{"formula": "zirconia", "sg": "P2_1/c, monoclinic", "case": "point defect Ce_{Zr}", "xc": "ML-r2SCAN with HSE06 band edges", "remark": "further charges may be stable", "(-1/0) thermodynamic transition level below the conduction band edge [eV]": 1.72}
{"formula": "Y3BiO7", "sg": "P-1, triclinic", "case": "point defect Cr_{Bi}", "xc": "ML-HSE06 hybrid DFT", "remark": "further charges may be stable", "(-1/0) thermodynamic transition level below the conduction band edge [eV]": 1.43}